The following values are all machine-learning estimates of the named functional's results, rather than calculations or measurements. Some random noise has been added.

The table lists the ML-predicted HSE06 binding energy (cost of moving the two defects far apart, all species neutral) for an interstitial Ag atom directly beside one Cr atom in place of a host Ge atom in SiGe (F-43m) as 2.8 eV.
Entry for substitutional As and the Mn_Si substitutional defect in adjacent positions in the Si (Fd-3m) lattice (remark: all defects neutral): ML-predicted HSE06 pairwise binding energy = about 2.21 eV.
As for Bi on the Si sublattice as a nearest neighbour of Al substituting for Si in silicon, the pairing energy (isolated neutral defects minus neutral pair, positive if bound) with ML-predicted HSE06 comes out at 1.8 eV.
When SiGe, ordered as zinc blende (the real alloy is random) containing substitutional Hf on the Si site and the Y_Ge substitutional defect as nearest neighbours is treated with ML-predicted HSE06, the pair stabilization energy (energy saved by combining two neutral defects into a neutral complex) is 2.5 eV.
In the ML-predicted HSE06 description of Li at an interstitial site attached to a monovacancy with two Mg substituted in its first shell in germanium, the interstitial trapping energy (energy before capture minus energy after, neutral charge states throughout) is 1.15 eV.
The predicted defect-pair binding energy (all species neutral, positive for attraction) for the nearest-neighbour pair of Ag substituting for Ge and Mo at a site normally held by Ge in Ge, using ML-predicted HSE06, is 0.66 eV.
For the complex formed when the Sc_i defect joins a vacancy decorated with one As on adjacent substitutional sites in Si (remark: all defects neutral), we find the ML-predicted HSE06 interstitial-to-cluster binding energy to be 3.52 eV.
This section concerns SiGe, ordered as zinc blende (the real alloy is random) containing Al at a site normally held by Si and one Sr atom in place of a host Ge atom as nearest neighbours, whose binding energy (neutral pair relative to its separate neutral parts, positive if bound) in ML-predicted HSE06 is about 0.80 eV.
Next is Cu at an interstitial site directly beside Pd substituting for Ge in Ge (Fd-3m), where ML-predicted HSE06 puts the neutral-pair binding energy at 1.64 eV.
Estimated neutral-state binding energy for one Ti atom in an interstitial position in the first coordination shell of Y at a site normally held by Ge in Ge (ML-predicted HSE06): 2.4 eV.
Method: ML-predicted HSE06; property: pairwise binding energy; structure: Zn occupying one Si site and Zn on a host lattice site side by side in silicon (remark: all defects neutral); value: 1.24 eV.
Going by ML-predicted HSE06, the association energy (energy released on pairing, with all species neutral) for the nearest-neighbour configuration of the H_Si substitutional defect and the Ta-on-Ge substitution in SiGe (F-43m) should be 2.1 eV.
Based on ML-predicted HSE06, the neutral-interstitial binding energy for the complex formed when a single Cl interstitial joins a vacant site bordered by one In in substitutional positions in silicon is estimated at 3.3 eV.
ML-predicted HSE06 | a single S interstitial bound to a complex of one vacancy and four N on adjoining lattice sites in silicon | trapping energy (energy released when the neutral cluster binds one more neutral interstitial) | 1.5 eV
